Surrogate-model predictions (not simulated directly).

Compound & Space group & Functional & E_form [eV atom⁻¹] \\
\hline
Na2RbK3N2O8 & Pca2_1 & ML-r2SCAN meta-GGA & -1.38 \\
Sn23Ce6As & Fm-3m & ML-r2SCAN meta-GGA & -0.42 \\
Cu2SrAs2 & C2/m & ML-r2SCAN meta-GGA & -0.58 \\
MgBe4Se2S3 & P63mc & ML-r2SCAN+rVV10 & -1.16 \\
Fe5Ti2Ge & Cmmm & ML-r2SCAN meta-GGA & -0.16 \\
EuClF & P4/nmm & ML-r2SCAN meta-GGA & -3.48 \\
Ti2Tl6O6S & C2/m & ML-r2SCAN meta-GGA & -1.70 \\
Cu3Nb2TiSb3 & Cc & ML-r2SCAN meta-GGA & -0.25 \\
Mg2YSe3F & P4/mmm & ML-r2SCAN+rVV10 & -2.17 \\
C12H7N3OS & Cc & ML-r2SCAN+rVV10 & 0.05 \\
In11IrAl36N48 & P1 & ML-r2SCAN meta-GGA & -1.16 \\
Pd9Ni3Ti4 & P6_3/mmc & ML-r2SCAN meta-GGA & -0.56 \\
RuMg23Y6 & P4/nmm & ML-r2SCAN meta-GGA & -0.10 \\
GaIr2HfCa & Pm & ML-r2SCAN meta-GGA & -0.80 \\
Cu4HfCa6Sb8As2P2 & C2/m & ML-r2SCAN+rVV10 & -0.74 \\
Al2CsI6F & Pa-3 & ML-r2SCAN meta-GGA & -1.39 \\
Y3Ga4Si2 & C2/m & ML-r2SCAN meta-GGA & -0.76 \\
La2Pd3MgAs4 & P-4m2 & ML-r2SCAN meta-GGA & -1.01 \\
Nb5ScO14 & P-1 & ML-HSE06 hybrid DFT & -2.87 \\
Nb2AuC & R-3m & ML-DFT (PBEsol) & -0.46 \\
V3Mn3TiNd4Ge & P2_1 & ML-vdW-DF3-opt2 & -0.07 \\
ZrZn2Co2NiAsIr2 & Fmmm & ML-r2SCAN meta-GGA & -0.32 \\
PtCuTbS3 & P2_12_12_1 & ML-HSE06 hybrid DFT & -1.21 \\
Pb2Ti6As & R-3m & ML-r2SCAN meta-GGA & -0.36 \\
Ir12GdB6 & R-3m & ML-r2SCAN meta-GGA & -0.34 \\
CeNiV2O8 & P-3m1 & ML-r2SCAN+U & -2.51 \\
PtCoSc2C & P4/mmm & ML-r2SCAN meta-GGA & -0.74 \\
Sr6Au5Sb & Immm & ML-r2SCAN meta-GGA & -0.84 \\
Ga2PtCu & Pm & ML-r2SCAN meta-GGA & -0.41 \\
LuZnBe(PO4)F4 & Pmma & ML-DFT (PBEsol) & -2.90 \\
SnMg3Na2P4 & P-3m1 & ML-r2SCAN meta-GGA & -0.59 \\
BaNO3F & Pnma & ML-r2SCAN meta-GGA & -1.90 \\